ML-r²SCAN+rVV10 gives amorphous Sb17Ge18P13Te52 (remark: a learned potential made the glass) a formation energy E$_f$ of 0.07 eV/atom.
ML-r²SCAN+rVV10 predicts that a-SiC$_{0.354}$N$_{0.729}$ (density 3.029 g/cm³) (remark: a learned potential made the glass) has a formation energy E$_f$ of -0.56 eV/atom.
ML-r²SCAN+rVV10 gives amorphous Ga45Sn38Zn17 oxide (remark: a learned potential made the glass) a formation energy E$_f$ of -1.83 eV/atom.
ML-r²SCAN+rVV10 gives a-SiC$_{0.403}$N$_{0.09}$ (density 2.484 g/cm³) (remark: a learned potential made the glass) a formation energy E$_f$ of 0.15 eV/atom.
ML-r²SCAN+rVV10 predicts that amorphous silicon-boron-nitrogen-oxygen (11 at.% Si, 72 at.% B, 8 at.% N and 9 at.% O, density 2.290 g/cm³) (remark: a learned potential made the glass) has a formation energy E$_f$ of -0.23 eV/atom.
ML-r²SCAN+rVV10 gives a-Al$_{20.8}$Sc$_{12.8}$La$_{6.4}$O$_{60}$ (remark: a learned potential made the glass) a formation energy E$_f$ of -3.51 eV/atom.
ML-r²SCAN+rVV10 gives a-Al$_{17.8}$La$_{14.3}$Si$_{4.6}$Hf$_{1.9}$O$_{61.3}$ (remark: a learned potential made the glass) a formation energy E$_f$ of -3.46 eV/atom.
ML-r²SCAN+rVV10 gives a-B$_{33.2}$Al$_{12.3}$O$_{27.3}$N$_{27.3}$ (remark: a learned potential made the glass) a formation energy E$_f$ of -1.80 eV/atom.